Formula; Functional; Remark; Threshold shift [V]
amorphous SiO2/HfO2 with an oxide layer of 75% Tb and 25% In; ML-r²SCAN; "a learned potential made the glass; this method failed a lab check; the HfO2 is largely crystalline"; -0.34
amorphous SiO2/HfO2 stack with an oxide layer whose cations are 50% scandium and 50% magnesium; ML-r²SCAN; "a learned potential made the glass; this method failed a lab check; the HfO2 is largely crystalline"; -0.26
amorphous SiO2/HfO2 stack with an oxide layer whose cations are 75% calcium and 25% lutetium; ML-r²SCAN; "a learned potential made the glass; this method failed a lab check; the HfO2 is largely crystalline"; -0.74
amorphous SiO2/HfO2 stack with an oxide layer whose cations are 75% niobium and 25% titanium; ML-r²SCAN; "a learned potential made the glass; this method failed a lab check; the HfO2 is largely crystalline"; -0.20
amorphous SiO2/HfO2 stack with an oxide layer whose cations are 75% tin and 25% europium; ML-r²SCAN; "a learned potential made the glass; this method failed a lab check; the HfO2 is largely crystalline"; -0.12
amorphous SiO2/HfO2 with an oxide layer of 50% Ce and 50% Ge; ML-r²SCAN; "a learned potential made the glass; this method failed a lab check; the HfO2 is largely crystalline"; -0.40
amorphous SiO2/HfO2 stack with an oxide layer whose cations are 75% tin and 25% niobium; ML-r²SCAN; "a learned potential made the glass; this method failed a lab check; the HfO2 is largely crystalline"; -0.09
amorphous SiO2/HfO2 stack with an oxide layer whose cations are 50% indium and 50% europium; ML-r²SCAN; "a learned potential made the glass; this method failed a lab check; the HfO2 is largely crystalline"; -0.30